amorphous SiO2/HfO2 with an oxide layer of 75% Y and 25% Ag by ML-DFT (r2SCAN) (remark: a learned potential made the glass; this method failed a lab check; the HfO2 is largely crystalline) => threshold shift -0.705 V
MgHfVN3 (space group C2/m), (40-3) slab by ML-DFT (r2SCAN) => work function 2.80 eV
YNdO3 (space group Ibca) by ML-PBE0 => static dielectric constant 14.3
TiTeSi (space group P-62m) by ML-DFT (r2SCAN) => resistivity at 300 K 60 μΩ cm
Ca3Ga2N4 (space group C2/c) by ML-DFT (r2SCAN) => static dielectric constant 18.8
Gd6Sc3Al3Tl10Pt18 (space group Cmc21) by ML-DFT (r2SCAN) => bulk modulus 114 GPa
FeGe3PdRh (space group C2/m) by ML-r²SCAN, quasi-harmonic to first order => mean linear thermal expansion at 300 K by r2SCAN 11.8 10⁻⁶/K
monolayer hafnium diselenide supported on Pt3Sn(111) by ML-r²SCAN+rVV10 => unrelaxed work of separation 0.82 J/m²
BaIr4Ge6 (space group I-42m) by ML-DFT (r2SCAN) => plasma frequency 2.63 eV
a-GaTiBOxNy (Ga:Ti:B = 38:31:31, O:N = 61:39) by ML-DFT (r2SCAN) (remark: a learned potential made the glass) => static dielectric constant 14.6
monolayer MoSi2N4 supported on cadmium(0001) by ML-r²SCAN+rVV10 with HSE06 band edges (remark: this method failed a lab check) => electron barrier 0.08 eV
YLuO3/potassium tantalate heterojunction, coherently strained to (001)-oriented SrTiO3 by an ML model of a dielectric-dependent hybrid with spin–orbit coupling (remark: this method failed a lab check) => hole barrier from the first layer into the second 0.57 eV
monolayer palladium diselenide supported on copper(100) by ML-r²SCAN+rVV10 with HSE06 band edges (remark: this method failed a lab check) => electron barrier 0.89 eV
Zn2BeO3 (space group Cmc21) by ML-DFT (r2SCAN) => electronic permittivity by r2SCAN 3.71
TlInTe2 (space group I4/mcm), In antisite on the Tl site by ML-r²SCAN+rVV10 with HSE06 band edges (remark: further charges may be stable) => transition level above valence band (+1/0) 0.33 eV
LaReB4 (space group Pbam) by ML-DFT (r2SCAN) => plasma frequency 2.39 eV
c-BN(001)/TaPd2 interface by ML-DFT (r2SCAN) => interface energy 4.11 J/m²
Co3In gate electrode on hafnium oxide, interfacial oxygen 7 nm⁻² by ML-DFT (r2SCAN) (remark: a learned potential made the glass; this method failed a lab check) => effective work function 4.91 eV
Nb7NiSi16 (space group Fm-3m), Si interstitial migration, path: the easiest by ML-r²SCAN on a learned potential's paths => migration barrier 1.00 eV
NiMn4Al (space group F-43m), (100) surface by ML-DFT (r2SCAN) => work function 4.10 eV
a-As26Ge22Se44Zr8 by ML-DFT (r2SCAN) (remark: a learned potential made the glass) => static dielectric constant 13.5
Au3Zn4 (space group Immm) by ML-DFT (r2SCAN) => shear modulus 23.4 GPa
In0.25Al0.75As0.125P0.875/aluminum arsenide heterojunction, coherently strained to (001)-oriented AlAs0.875Sb0.125 by ML-HSE06 with spin–orbit coupling (remark: this method failed a lab check) => electron barrier from the first layer into the second 0.18 eV
amorphous Ti72Nb22Pb6 oxide by ML-r²SCAN with HSE06's shift (remark: a learned potential made the glass; this method failed a lab check) => estimated Tauc gap 3.94 eV